These calculated values have been blurred a little, so none is exact.

With approximate HSE06, the ΔEm for 3D migration for interstitial Cl diffusion in ZnTe (singly positive) (remark: The final single points moved r2SCAN's barrier by -0.15 eV, so it depends on the k-points, or on which electronic state a run finds) is 0.5 eV.
The value we adopt for the approximate r2SCAN (0/+1) thermodynamic transition level above the valence band edge of Zr on Si's site next to interstitial O in alpha-quartz SiO2 (P3221) is 0.6 eV.
At the approximate r2SCAN level, the upper-bound migration barrier for 2D percolation within the (0 1 0) plane for Ag migration by the interstitial mechanism in HfO2 (Pca21, polar orthorhombic, charge 0, unpaired electrons: 1) is 1.32 eV.
Here the band offset shift (GaP − Si) for substitutional Mg on the Si site at the GaP/Si(001) interface (sheet concentration of 1.69×10¹⁴ atoms/cm²) is given by approximate HSE06 as about 0.5 eV.
This section concerns S for Ge in the film (site 9, with 5 Ti, 1 Ge and 2 Si as neighbours) at a contact of amorphous Ti0.50(Si,Ge)0.50 on Si0.5Ge0.5, sample 4, whose change in n-type Schottky barrier height in approximate HSE06 with spin–orbit coupling is about 0.0 eV.
Estimated pair binding energy (neutral pair from neutral constituents, energy cost of separating the pair) for the S-Hf pair (S(N)–Hf(Al)) in AlN (approximate HSE06): about 0.7 eV.
Property: electron barrier from Cu2ZnSiTe4 into WSe2; system: P6_3/mmc WSe2(0001) grown on I-42m Cu2ZnSiTe4(110); approximate r2SCAN+rVV10 with HSE06 band edges value: about 0.1 eV.
The approximate r2SCAN data give the partition energy in Si0.75Ge0.25 relative to Si for the Cu interstitial at the interface between Si0.75Ge0.25 and the Si(001) substrate (sheet concentration of 1.69×10¹⁴ atoms/cm²) (remark: the alloy is an ordered stand-in) as about 0.1 eV.
Going by approximate r2SCAN, the ΔEm for 3D migration for interstitial Pt diffusion in GaAs (net charge 0) should be about 0.34 eV.
Question: For the Si0.5Ge0.5/Si(111) heterojunction with Pb on an interfacial Ge or Si site (sheet concentration of 1.95×10¹⁴ atoms/cm²) (remark: the alloy is an ordered stand-in), what is the band offset shift (Si0.5Ge0.5 − Si) in approximate r2SCAN? Answer: 0.0 eV.
Estimated pair binding energy (neutral pair from neutral constituents, energy cost of separating the pair) for the vacancy-As pair (Va(Ge)–As(Ge)) in Ge (approximate HSE06): about 1.3 eV.
Entry for the Sr0.5Ba0.5HfO3–LaLu0.75Al0.25O3 heterointerface, (001) orientation, at the in-plane lattice constant of Ba0.5Sr0.5HfO3 (remark: this method failed a lab check: barrier for electrons): approximate dielectric-dependent hybrid with spin–orbit coupling electron barrier from Ba0.5Sr0.5HfO3 into LaAl0.25Lu0.75O3 = about 1.04 eV.
In the approximate HSE06 description of C-site Cl (Cl(C)) in 4H-SiC, the (-1/0) thermodynamic transition level below the conduction band edge is about 0.8 eV.
Our approximate r2SCAN+rVV10 with HSE06 band edges estimate of the p-type Schottky barrier height for 1L PdSe2 contacted by NiAl(110) (remark: the sheet didn't stay whole; this method failed a lab check: a barrier's change between two contacts, against spectra) is 0.8 eV.
